- MgCd2GeTe4 [Pmn21]: ML-r2SCAN+rVV10 estimated Eg 1.37 eV
- orthorhombic MgCaSrSbAs [Cmc2_1, orthorhombic]: ML-r2SCAN+rVV10 (remark: without LO-TO splitting) highest optical phonon frequency at Γ 279 cm⁻¹